Formula & Symmetry & Functional & Result \\
\hline
ZrBi$_2$K$_3$Te$_6$ & C2/m & ML-r²SCAN & formation enthalpy -0.9 eV per atom \\
Pd$_5$Ca(10$\bar{1}$0) surface & P6/mmm & ML-LDA & E$_{surf}$ 1.6 J m-2 \\